Estimates for ideal, clean interfaces

orthorhombic SrNbO3(100) grown on orthorhombic NiFe2O4(100) [spinel (110)]
functional: surrogate r²SCAN+rVV10
remark: this method failed a lab check: work of separation
interfacial work of separation: 3.1 J/m²

V(110) on Sr2TiO4(001) (K2NiF4 structure)
functional: surrogate r²SCAN+rVV10
remark: this method failed a lab check: a work of adhesion's change between two substrates
interfacial work of separation: 1.6 J/m²